ML estimates for materials that may not exist (not simulated directly).

## Pt₃Sn (111) on top of Sn-ended SrSnO₃ (010) (orthorhombic perovskite structure)
ML-r2SCAN+rVV10 with HSE06 band edges results
electron Schottky barrier: 1.5 eV

## Pb (001) on top of SiO₂ (110) (rutile structure)
ML-r2SCAN+rVV10 with HSE06 band edges results
electron Schottky barrier: 2.8 eV

## Pb (111) on top of LaGaO₃ (120) (orthorhombic perovskite structure)
ML-r2SCAN+rVV10 with HSE06 band edges results
electron Schottky barrier: 2.1 eV

## Cu (001) on top of NaF (001) (rock salt structure)
ML-r2SCAN+rVV10 with HSE06 band edges results
electron Schottky barrier: 4.0 eV

## Ir (001) on top of NaTaO₃ (010) (orthorhombic perovskite structure)
ML-r2SCAN+rVV10 with HSE06 band edges results
electron Schottky barrier: 0.9 eV

## Ga(010) on BaO(001) (rock salt structure)
ML-r2SCAN+rVV10 with HSE06 band edges results
electron Schottky barrier: 1.3 eV

## Al₃Sc (111) on top of YVO₄ (100) (zircon structure)
ML-r2SCAN+rVV10 with HSE06 band edges results
electron Schottky barrier: 0.3 eV

## V (110) on top of KBr (110) (rock salt structure)
ML-r2SCAN+rVV10 with HSE06 band edges results
electron Schottky barrier: 1.1 eV

## Ni (111) on top of Y₂Si₂O₇ (111) (thortveitite structure)
ML-r2SCAN+rVV10 with HSE06 band edges results
electron Schottky barrier: 2.5 eV

## CoAl(110) on YTaO4(−111) (M′-fergusonite structure)
ML-r2SCAN+rVV10 with HSE06 band edges results
electron Schottky barrier: 1.7 eV

## Ta (110) on top of ZnO (112̄0) (wurtzite structure)
ML-r2SCAN+rVV10 with HSE06 band edges results
electron Schottky barrier: -0.3 eV

## Pd (001) on top of ScN (001) (rock salt structure)
ML-r2SCAN+rVV10 with HSE06 band edges results
electron Schottky barrier: 0.2 eV